Estimated by a model fitted to DFT

| formula | symmetry | case | functional | migration barrier [eV] |
|---|---|---|---|---|
| tetragonal stannous oxide | P4/nmm, no. 129 | In hopping between interstitial positions, tetragonal, charge state +3 | ML-estimated HSE06 | 0.8 |
| hexagonal carborundum | P6₃mc, no. 186 | Mo hopping between interstitial positions, 4H, charge state +2 | ML-predicted r2SCAN | 2.76 |
| cubic gallium(III) phosphide | F4̄3m, no. 216 | Zr hopping between interstitial positions, zinc-blende, charge state 0 | ML-predicted r2SCAN | 1.55 |
| Cu2O | Pn-3m | B migration by the interstitial mechanism, cuprite, charge +1 | ML-estimated r2SCAN | 0.9 |
| cubic elemental silicon | Fd3̄m, no. 227 | Bi hopping between interstitial positions, diamond-cubic, charge state -1 | estimated r2SCAN | 1 |
| GaSb | F-43m | S migration by the interstitial mechanism, zinc-blende, charge -2 | estimated HSE06 | 1.24 |
| hexagonal trisilicon tetranitride | P6₃/m, no. 176 | As hopping between interstitial positions, β-phase, charge state +3 | ML-r2SCAN | 0.25 |
| cubic cadmium(II) telluride | F4̄3m, no. 216 | Cr hopping between interstitial positions, zinc-blende, charge state 0 | ML-r2SCAN | 0.64 |
| monoclinic indium gallium zinc oxide | P2/m, no. 10 | Sr hopping between interstitial positions, ordered crystalline, charge state +2 | ML-estimated HSE06 | 1.27 |
| hexagonal boron nitride | P6₃/mmc, no. 194 | Cu hopping between interstitial positions, hexagonal, charge state +2 | estimated r2SCAN | 0.25 |
| hexagonal ruthenium metal | P6₃/mmc, no. 194 | diffusion of the H_Ru-V_Ru complex, hcp | estimated r2SCAN | 1.19 |
| Ag | Fm-3m | Sn migration by the vacancy mechanism, fcc, on Ag's site, paired with a vacancy of Ag | estimated r2SCAN | 0.62 |